Surrogate-model predictions (not first-principles results):

Calculations on Ca3Mg9ScPt5 (Cc) with ML-DFT-r2SCAN yield a phonon-limited resistivity at 300 K of 31 μΩ cm.
With ML-DFT-r2SCAN, we obtain for Ga$_{2}$VTi$_{2}$N$_{3}$ (R$\bar{3}$m) a phonon-limited resistivity at 300 K of 61 μΩ cm.
With ML-DFT-PBEsol, we obtain for DyRh3Si2 (P6/mmm) a phonon-limited resistivity at 300 K of 15 μΩ cm.
With ML-DFT-r2SCAN, we obtain for Ru$_{4}$U$_{2}$Dy$_{3}$ (I4/mmm) a phonon-limited resistivity at 300 K of 55 μΩ cm.
With ML-DFT-r2SCAN, we obtain for Sc$_{3}$Y$_{6}$B$_{4}$C$_{2}$ (I$\bar{4}$m2) a phonon-limited resistivity at 300 K of 124 μΩ cm.
With ML-DFT-r2SCAN, we obtain for PtV$_{2}$C (R3m) a phonon-limited resistivity at 300 K of 22 μΩ cm.
Calculations on Sn$_{8}$Ni$_{3}$ (P4/mmm) with ML-PBEsol with spin–orbit coupling yield a phonon-limited resistivity at 300 K of 19 μΩ cm.
Calculations on NiCeC$_{2}$ (Amm2) with ML-DFT-PBEsol yield a phonon-limited resistivity at 300 K of 99 μΩ cm.
Calculations on SnBi$_{3}$ (I4/mmm) with ML-DFT-r2SCAN yield a phonon-limited resistivity at 300 K of 31 μΩ cm.
With ML-DFT-r2SCAN, we obtain for Sc2TaTiB6N9 (I-4m2) a phonon-limited resistivity at 300 K of 31 μΩ cm.
Calculations on Ni$_{21}$Ca$_{2}$B$_{6}$ (Fm$\bar{3}$m) with ML-DFT-r2SCAN yield a phonon-limited resistivity at 300 K of 21 μΩ cm.
Calculations on Ti$_{4}$CSe$_{5}$ (C2/m) with ML-DFT-r2SCAN yield a phonon-limited resistivity at 300 K of 98 μΩ cm.
Calculations on IrCo$_{4}$ (I4/m) with ML-DFT-PBEsol yield a phonon-limited resistivity at 300 K of 9 μΩ cm.
Calculations on PtTa$_{4}$C$_{2}$ (Cmcm) with ML-DFT-r2SCAN yield a phonon-limited resistivity at 300 K of 50 μΩ cm.
Calculations on OPtGe (P$\bar{6}$2m) with ML-PBEsol with spin–orbit coupling yield a phonon-limited resistivity at 300 K of 30 μΩ cm.
Calculations on Sn$_{5}$Li$_{2}$Mg$_{5}$ (C2/m) with ML-DFT-r2SCAN yield a phonon-limited resistivity at 300 K of 28 μΩ cm.
Calculations on Zr3P2N (P-3m1) with ML-PBEsol with spin–orbit coupling yield a phonon-limited resistivity at 300 K of 25 μΩ cm.
With ML-DFT-PBEsol, we obtain for HfTi4N6 (Cmcm) a phonon-limited resistivity at 300 K of 70 μΩ cm.
Calculations on Mo$_{5}$Ni$_{3}$Hf$_{6}$Na$_{2}$N$_{16}$ (P$\bar{4}$2m) with ML-DFT-r2SCAN yield a phonon-limited resistivity at 300 K of 53 μΩ cm.
Calculations on Al$_{6}$Zr$_{5}$Sc (R3m) with ML-PBEsol with spin–orbit coupling yield a phonon-limited resistivity at 300 K of 47 μΩ cm.
Calculations on CaLaPt2 (P4/mmm) with ML-PBEsol with spin–orbit coupling yield a phonon-limited resistivity at 300 K of 12 μΩ cm.
With ML-DFT-PBEsol, we obtain for CoAl$_{15}$ (Pm$\bar{3}$m) a phonon-limited resistivity at 300 K of 8 μΩ cm.
Calculations on InAu$_{4}$Pt$_{2}$ (I4/mmm) with ML-DFT-r2SCAN yield a phonon-limited resistivity at 300 K of 6 μΩ cm.
Calculations on ZnPtAs (F$\bar{4}$3m) with ML-DFT-r2SCAN yield a phonon-limited resistivity at 300 K of 37 μΩ cm.